Estimated by a model fitted to DFT

ML-predicted HSE06 hybrid DFT predicts that a Fe–Ta defect pair (Fe_{i}–Ta_{Hf}) in m-HfO2 has an association energy for Ta_{Hf}^{0} + Fe_{i}^{0} -> (Ta_{Hf}–Fe_{i})^{0} (positive if bound) of 0.34 eV. estimated HSE06 hybrid DFT predicts that a Sc–Pd defect pair (Sc_{Si}–Pd_{Si}) in diamond cubic Si has an association energy for Pd_{Si}^{+} + Sc_{Si}^{0} -> (Pd_{Si}–Sc_{Si})^{+} (positive if bound) of 1.48 eV. estimated HSE06 hybrid DFT predicts that interstitial F diffusion in bixbyite Y2O3 (singly positive) has a migration barrier of 2.53 eV. ML-HSE06 hybrid DFT predicts that a nitrogen divacancy (V_{N}–V_{N}) in wurtzite AlN (space group P63mc) has an association energy for V_{N}^{-} + V_{N}^{0} -> (V_{N}–V_{N})^{-} (positive if bound) of 1.25 eV. ML-predicted HSE06 hybrid DFT predicts that vacancy-assisted diffusion of substitutional W on Ga sites in zinc-blende GaSb (singly positive) has a migration barrier of 1.86 eV. ML-estimated HSE06 hybrid DFT predicts that a Sc–C defect pair (Sc_{Ti}–C_{O}) in anatase (TiO2) has an association energy for C_{O}^{4+} + Sc_{Ti}^{-} -> (C_{O}–Sc_{Ti})^{3+} (positive if bound) of 0.5 eV. estimated HSE06 hybrid DFT gives a Ti–Nb defect pair (Ti_{Al}–Nb_{Al}) in zinc-blende AlAs an association energy for Nb_{Al}^{2+} + Ti_{Al}^{+} -> (Nb_{Al}–Ti_{Al})^{3+} (positive if bound) of -0.57 eV. ML-HSE06 hybrid DFT gives an O–N defect pair (O_{i}–N_{C}) in cubic diamond (C) an association energy for n-type limit, EF = Ec (positive if bound) of 2.62 eV.